Surrogate-model predictions

1. film of tetragonal Mo5Ge3(110) on hexagonal AgCoO2(0001): ML-r2SCAN+rVV10 (remark: this method failed a lab check: work of separation) work per unit area to separate the interface into two free surfaces 2.5 J m⁻²
2. film of bct In(001) on m-LaVO4(010): ML-r2SCAN+rVV10 (remark: this method failed a lab check: work of separation) work per unit area to separate the interface into two free surfaces 0.42 J m⁻²
3. film of orthorhombic Mo2C(111) on tetragonal WB(001): ML-r2SCAN+rVV10 work per unit area to separate the interface into two free surfaces 4.06 J m⁻²
4. Mo(110) on B-ended NbB2(0001) (aluminium diboride structure): ML-r2SCAN+rVV10 (remark: this method has passed no lab check, and failed one on pairs that react) reversible work per unit area to separate the interface into two free surfaces 5.09 J m⁻²
5. film of cubic HfRu(110) on trigonal CaIr2P2(10-10): ML-r2SCAN+rVV10 (remark: this method failed a lab check: work of separation) work per unit area to separate the interface into two free surfaces 2.66 J m⁻²
6. Fm-3m ScSb(100) on R32 Ni3S2(10-11): ML-r2SCAN+rVV10 work per unit area to separate the interface into two free surfaces 1.61 J m⁻²
7. film of rhombohedral Pt2Te3(0001) on tetragonal Ba2ZnN2(101): ML-r2SCAN+rVV10 (remark: this method failed a lab check: work of separation) work per unit area to separate the interface into two free surfaces 0.5 J m⁻²
8. Pnnm CuSe2(101) on P-3m1 SnS2(0001): ML-r2SCAN+rVV10 (remark: this method failed a lab check: work of separation) work per unit area to separate the interface into two free surfaces 0.24 J m⁻²
9. film of Co2Si-type Ni2Ge(101) on body-centered cubic Mo(111): ML-r2SCAN+rVV10 work per unit area to separate the interface into two free surfaces 4.1 J m⁻²
10. P6422 TaSi2(10-10) on I-42d ZnSnAs2(110): ML-r2SCAN+rVV10 (remark: this method failed a lab check: work of separation) work per unit area to separate the interface into two free surfaces 1.81 J m⁻²
11. film of cubic LaNi2(100) on hexagonal LaCu2(0001): ML-r2SCAN+rVV10 work per unit area to separate the interface into two free surfaces 2.84 J m⁻²
12. film of fcc Cu(100) on MgCu2-type ScNi2(111): ML-r2SCAN+rVV10 work per unit area to separate the interface into two free surfaces 3.82 J m⁻²
13. film of cubic YH2(111) on monoclinic In6S7(001): ML-r2SCAN+rVV10 (remark: this method failed a lab check: work of separation) work per unit area to separate the interface into two free surfaces 1.51 J m⁻²
14. film of cubic Rb2Te(110) on β-SiB3(010): ML-r2SCAN+rVV10 work per unit area to separate the interface into two free surfaces 1.21 J m⁻²
15. film of cubic TiRu(100) on tetragonal SnO(001): ML-r2SCAN+rVV10 (remark: this method failed a lab check: work of separation) work per unit area to separate the interface into two free surfaces 1.92 J m⁻²
16. film of tetragonal Ba2ZnN2(110) on tetragonal AlInAs2(100) [zincblende (110)]: ML-r2SCAN+rVV10 work per unit area to separate the interface into two free surfaces 1.29 J m⁻²